Calculated results with some random noise added

Formula	Symmetry	Case	Functional	Remark	Result
α-GaN	-	Zn-Be pair (ZnGa–BeGa)	approximate HSE	-	E_bind (Be_Ga^{0} + Zn_Ga^{-} → (Be_Ga-Zn_Ga)^{-}, positive means attraction) 0.14 eV
Si-I	-	In-B pair (InSi–BSi)	approximate HSE	-	E_bind (EF = Ev + Eg/2, positive means attraction) -0.19 eV
bixbyite In2O3	-	Ti-N pair (TiIn–NO)	approximate HSE	N_O–Ti_In(+5) may not be converged	E_bind (N_O^{4+} + Ti_In^{+} → (N_O-Ti_In)^{5+}, positive means attraction) -1.08 eV
Si2N2O	#36	N-F pair (NO–FO)	approximate HSE	-	E_bind (F_O^{+} + N_O^{0} → (F_O-N_O)^{+}, positive means attraction) 0.01 eV